Machine-learning estimates for materials that may not exist:

[ML-r2SCAN+rVV10] Pbca PdSe2(001) on Fm-3m GeTe(111) (remark: this method failed a lab check): ideal work of separation = 0.41 J/m^2
[ML-r2SCAN+rVV10] rutile RuO2(110) on top of monoclinic MoO2(10-1), lattice match 3 (remark: this method failed a lab check): ideal work of separation = 2.26 J/m^2
[ML-r2SCAN+rVV10] hexagonal CdS(10-10) on top of tetragonal KAgO(110), lattice match 2 (remark: this method failed a lab check): ideal work of separation = 0.50 J/m^2
[ML-r2SCAN+rVV10] fluorite-type NiSi2(111) on top of orthorhombic Fe3C(010) (remark: this method failed a lab check): ideal work of separation = 3.67 J/m^2
[ML-r2SCAN+rVV10] orthorhombic CaAg(001) on top of rhombohedral Ba2NF(10-14) (remark: this method failed a lab check): ideal work of separation = 0.88 J/m^2
[ML-r2SCAN+rVV10] cubic InAs(110) on top of orthorhombic CrSBr(001) (remark: this method failed a lab check): ideal work of separation = 0.18 J/m^2
[ML-r2SCAN+rVV10] cubic HoTl(110) on top of cubic CdSe(110) (remark: this method failed a lab check): ideal work of separation = 1.35 J/m^2
[ML-r2SCAN+rVV10] hexagonal Sm(0001) on top of cubic InSb(110) (remark: this method failed a lab check): ideal work of separation = 1.94 J/m^2
[ML-r2SCAN+rVV10] hexagonal Mo2GaC(0001) on top of cubic ZnGa2O4(110) (remark: this method failed a lab check): ideal work of separation = 2.55 J/m^2
[ML-r2SCAN+rVV10] R-3 MgTiO3(10-14) on P42/mnm MnF2(101) (remark: this method failed a lab check): ideal work of separation = 1.23 J/m^2
[ML-r2SCAN+rVV10] rhombohedral B13C2(01-12) on top of cubic BaSe(100) (remark: this method failed a lab check): ideal work of separation = 1.29 J/m^2
[ML-r2SCAN+rVV10] kesterite Cu2ZnSnS4(001) on top of orthorhombic Gd3NbO7(010) (remark: this method failed a lab check): ideal work of separation = 1.01 J/m^2
[ML-r2SCAN+rVV10] cubic BAs(110) on top of SiC(100) [F-43m], lattice match 2 (remark: this method failed a lab check): ideal work of separation = 3.50 J/m^2
[ML-r2SCAN+rVV10] cubic FeRh(110) on top of hexagonal MoC(10-10) (remark: this method failed a lab check): ideal work of separation = 4.81 J/m^2
[ML-r2SCAN+rVV10] cubic CdTe(100) on top of tetragonal Li2CN2(101) (remark: this method failed a lab check): ideal work of separation = 0.38 J/m^2
[ML-r2SCAN+rVV10] orthorhombic Bi2SiO5(100) on top of hexagonal BeO(11-20) (remark: this method failed a lab check): ideal work of separation = 1.50 J/m^2
[ML-r2SCAN+rVV10] tetragonal K2PdCl4(100) on top of tetragonal K2PdCl4(001) (remark: this method failed a lab check): ideal work of separation = 0.54 J/m^2
[ML-r2SCAN+rVV10] hexagonal AlN(10-10) on top of orthorhombic Cs2S3(010), lattice match 2 (remark: this method failed a lab check): ideal work of separation = 0.70 J/m^2
[ML-r2SCAN+rVV10] fcc Cu(100) on top of orthorhombic YFeO3(100) (remark: this method failed a lab check): ideal work of separation = 1.39 J/m^2
[ML-r2SCAN+rVV10] Fm-3m PbSe(110) on Cmc21 HfGeTe4(010) (remark: this method failed a lab check): ideal work of separation = 0.34 J/m^2
[ML-r2SCAN+rVV10] rocksaline MgMoN2(10-10) on top of cubic Ge(110), lattice match 2 (remark: this method failed a lab check): ideal work of separation = 1.45 J/m^2
[ML-r2SCAN+rVV10] fcc Ag(111) on top of rhombohedral ScAlCO(10-11) (remark: this method failed a lab check): ideal work of separation = 1.37 J/m^2
[ML-r2SCAN+rVV10] tetragonal AlInP2(112) [zincblende (110)] on top of monoclinic TaON(111) (remark: this method failed a lab check): ideal work of separation = 1.13 J/m^2
[ML-r2SCAN+rVV10] rhombohedral CaCN2(11-20) on top of kesterite Cu2ZnSnS4(001), lattice match 3 (remark: this method failed a lab check): ideal work of separation = 0.99 J/m^2
[ML-r2SCAN+rVV10] Fm-3m Rh2P(110) on I41md TaP(001) (remark: this method failed a lab check): ideal work of separation = 4.68 J/m^2
[ML-r2SCAN+rVV10] F-43m InAs(100) on Pna21 BiInO3(110), fit 2 (remark: this method failed a lab check): ideal work of separation = 0.97 J/m^2
[ML-r2SCAN+rVV10] cubic MgAg(110) on top of tetragonal NiF2(100) (remark: this method failed a lab check): ideal work of separation = 1.32 J/m^2
[ML-r2SCAN+rVV10] Pm-3m CuAu3(100) on Cc Cu2GeS3(010) (remark: this method failed a lab check): ideal work of separation = 1.57 J/m^2
[ML-r2SCAN+rVV10] orthorhombic Cr3C2(001) on top of rhombohedral AlF3(0001) (remark: this method failed a lab check): ideal work of separation = 1.36 J/m^2
[ML-r2SCAN+rVV10] monoclinic As2Te3(001) on top of cubic Lu2O3(100) (remark: this method failed a lab check): ideal work of separation = 1.03 J/m^2
[ML-r2SCAN+rVV10] hexagonal LaSeF(0001) on top of monoclinic HfO2(10-1) (remark: this method failed a lab check): ideal work of separation = 1.46 J/m^2
[ML-r2SCAN+rVV10] P4/nmm SrHCl(001) on P4/nmm NdSF(001) (remark: this method failed a lab check): ideal work of separation = 0.66 J/m^2